Estimates, from a fitted model

Columns: ML-estimated band gap [electron-volts]; ML-estimated formation enthalpy [eV per atom]
CsZr<sub>0.75</sub>W<sub>1.25</sub>O<sub>6</sub> = 3.65, -2.69
Cs2GeI6 = 1.27, -0.98
TbAs<sub>0.4</sub>P<sub>0.6</sub>O<sub>4</sub> = 6.32, -3.12
Na<sub>2</sub>MgGe<sub>2</sub>S<sub>6</sub> = 2.98, -0.98
YBi<sub>1.7</sub>Rh<sub>0.3</sub>FO<sub>4</sub> = 2.10, -2.32
Te<sub>2</sub>Cd<sub>3</sub>Se (No. 43) = 1.43, -0.57
Ta<sub>2</sub>Tl<sub>4</sub>O<sub>11</sub> = 2.41, -1.73
K<sub>2</sub>SrHgGeTe<sub>5</sub> = 1.18, -0.83